ML-r2SCAN+rVV10 predicts that Tl6Se2S (C2/m) has a compression modulus of 22.1 GPa.
ML-r²SCAN predicts that Tl2Cu3(SO3)6 (P-1) has a compression modulus of 25.0 GPa.
ML-r2SCAN+U gives BaZrTeO6 (P-31c) a compression modulus of 89 GPa.
ML-r²SCAN predicts that SrSbO2Br (Cmcm) has a compression modulus of 48.8 GPa.